the Al2TeSe2 (110) surface [No. 109] was studied in ML-r²SCAN+rVV10, where its IP equals 5.66 eV.
The (100) surface of Sb2MnO4 [Ama2] was studied in ML-DFT (r2SCAN), where its IP equals 4.70 eV.